Estimated by a model fitted to DFT

crystal	theory	remark	result
Pm-3m TbZn(110) on Fm-3m MnSe(100)	ML-r2SCAN+rVV10	this method failed a lab check: work of separation	work of interfacial separation 1.67 J m⁻²
VB₂(10-12) (P6/mmm) on top of ZnWO₄(111) (P2/c)	ML-r2SCAN+rVV10	this method failed a lab check: work of separation	work of interfacial separation 1.97 J m⁻²
Cmcm YSi(111) on Cmcm ZrSi2(010)	ML-r2SCAN+rVV10	-	work of interfacial separation 2.38 J m⁻²
SrHfO₃(001) (Pnma) on top of LiAlGe(110) (F-43m)	ML-r2SCAN+rVV10	-	work of interfacial separation 1.8 J m⁻²
PdCoO₂(0001) (R-3m) on top of Cu₃PSe₄(010) (Pmn2₁)	ML-r2SCAN+rVV10	this method failed a lab check: work of separation	work of interfacial separation 2.5 J m⁻²
P63/mmc V2GaC(0001) on I-42d SiO2(101)	ML-r2SCAN+rVV10	this method failed a lab check: work of separation	work of interfacial separation 3.07 J m⁻²
Zr₂Ni(110) (I4/mcm) on top of YPt₂(111) (Fd-3m)	ML-r2SCAN+rVV10	-	work of interfacial separation 4.41 J m⁻²
Pnma PtSi(100) on Fm-3m ErSb(100)	ML-r2SCAN+rVV10	-	work of interfacial separation 1.67 J m⁻²
P21/m Ir4Si5(001) on Fm-3m CeO2(110)	ML-r2SCAN+rVV10	this method failed a lab check: work of separation	work of interfacial separation 2.2 J m⁻²
NbN(10-11) (P-6m2) on top of Ni₅Ge₃(110) (C2)	ML-r2SCAN+rVV10	-	work of interfacial separation 3.46 J m⁻²
TbZn(100) (Pm-3m) on top of Cu₂GeTe₃(010) (Imm2)	ML-r2SCAN+rVV10	-	work of interfacial separation 2.25 J m⁻²
Na(110) (Im-3m) on top of FeAl₆(001) (Cmcm)	ML-r2SCAN+rVV10	-	work of interfacial separation 1.24 J m⁻²
HfN(100) (Fm-3m) on top of GdInO₃(10-10) (P6₃cm)	ML-r2SCAN+rVV10	this method failed a lab check: work of separation	work of interfacial separation 2.35 J m⁻²
Pm-3m TbMg(100) on Pnnm PtGe2(110)	ML-r2SCAN+rVV10	-	work of interfacial separation 2.92 J m⁻²
Ni₃Sn₄(20-1) (C2/m) on top of HfO₂(111) (Fm-3m)	ML-r2SCAN+rVV10	this method failed a lab check: work of separation	work of interfacial separation 0.58 J m⁻²
P63mc CdBr2(0001) on I-42d AgInS2(101)	ML-r2SCAN+rVV10	-	work of interfacial separation 0.2 J m⁻²
NiB(010) (Cmcm) on top of CoSi(100) (P2₁3)	ML-r2SCAN+rVV10	-	work of interfacial separation 2.87 J m⁻²
RhSi(110) (P2₁3) on top of BaTiO₃(100) (P4mm)	ML-r2SCAN+rVV10	this method failed a lab check: work of separation	work of interfacial separation 1.58 J m⁻²
P63/mmc Tb(10-10) on I4/mcm Cr5B3(001)	ML-r2SCAN+rVV10	-	work of interfacial separation 4.24 J m⁻²
Zr₂Se(110) (Pnnm) on top of YAg(110) (Pm-3m)	ML-r2SCAN+rVV10	-	work of interfacial separation 2.17 J m⁻²
RuSb₂(110) (Pnnm) on top of MgSb₂O₆(001) (P4₂/mnm)	ML-r2SCAN+rVV10	-	work of interfacial separation 1.72 J m⁻²
KSmS₂(0001) (R-3m) on top of Zr₂N₂S(0001) (P6₃/mmc)	ML-r2SCAN+rVV10	-	work of interfacial separation 0.29 J m⁻²
VP(10-10) (P6₃/mmc) on top of TbHg(111) (Pm-3m)	ML-r2SCAN+rVV10	-	work of interfacial separation 2.55 J m⁻²
CoGa(110) (Pm-3m) on top of FeNi(100) (P4/mmm)	ML-r2SCAN+rVV10	-	work of interfacial separation 3.73 J m⁻²
YGe(111) (Cmcm) on top of Tb(10-11) (P6₃/mmc)	ML-r2SCAN+rVV10	-	work of interfacial separation 2.06 J m⁻²
Co₂Si(100) (Pnma) on top of Ta₂Ni(211) (I4/mcm)	ML-r2SCAN+rVV10	-	work of interfacial separation 5.91 J m⁻²
Cmmm Ta5B6(010) on F-43m BP(100)	ML-r2SCAN+rVV10	this method failed a lab check: work of separation	work of interfacial separation 4.53 J m⁻²
Gd₂BiO₂(101) (I4/mmm) on top of NaMgF₃(010) (Pnma)	ML-r2SCAN+rVV10	this method failed a lab check: work of separation	work of interfacial separation 1 J m⁻²
R-3m CuAlO2(01-12) on Fd-3m CoCr2O4(110)	ML-r2SCAN+rVV10	-	work of interfacial separation 1.34 J m⁻²
PbSe(110) (Fm-3m) on top of SrSe(100) (Fm-3m)	ML-r2SCAN+rVV10	-	work of interfacial separation 0.44 J m⁻²
CoAl(110) on B-ended MgB2(10−14) (aluminium diboride structure)	ML-r2SCAN+rVV10	this method has passed no lab check, and failed one on pairs that react	work of separation (WoS) 2.52 J m⁻²
P63/mmc Er(10-10) on P63/mmc Re(0001)	ML-r2SCAN+rVV10	-	work of interfacial separation 3.85 J m⁻²